{"formula": "PrGa₉SiPd₅", "sg": "R3̄m", "xc": "ML-r2SCAN", "remark": "4f levels left out", "predicted electronic band gap [eV]": 0.00}
{"formula": "RbCuUSe₃", "sg": "P1̄", "xc": "ML-HSE06", "predicted electronic band gap [eV]": 1.89}
{"formula": "ScNbSn", "sg": "P4/nmm", "xc": "ML-LDA", "K0 [GPa]": 110}
{"formula": "SrMo₃O₁₀", "sg": "P2₁/c", "xc": "ML-HSE06", "high-frequency dielectric constant ε∞": 4.15}
{"formula": "crystalline La₃Mo gate electrode on Al₂O₃, with 2 interfacial O atoms per nm²", "xc": "ML-r2SCAN", "remark": "a learned potential made the glass", "work of adhesion Wad for rigid separation [J/m²]": 3.30}
{"formula": "SiGe (Ge content 43.75%)/SiGe (Ge content 96.875%) heterostructure grown on GaAs(001)", "xc": "ML-HSE06+SOC", "remark": "this method failed a lab check", "conduction band offset Ec(Si₀.₀₃₁₂₅Ge₀.₉₆₈₇₅) − Ec(Si₀.₅₆₂₅Ge₀.₄₃₇₅) [eV]": 0.35}
{"formula": "Co₃Ni gate electrode on HfSiO₄", "xc": "ML-r2SCAN", "remark": "a learned potential made the glass; this method failed a lab check", "effective work function [eV]": 4.49}
{"formula": "VSe₂/1L-PdSe₂ contact", "xc": "ML-r2SCAN+rVV10 with HSE06 band edges", "remark": "this method failed a lab check", "n-type Schottky barrier [eV]": 1.44}